Estimates from a network trained on simulations for possibly hypothetical materials (not simulated directly):

When tetragonal RhSnRuO₆ in P4₂nm, #102 is calculated with ML-HSE, the predicted bandgap is 1.21 eV.

When Cd3Zn3Te4Se2 in P-4m2 is calculated with ML-HSE, the predicted bandgap is 1.64 eV.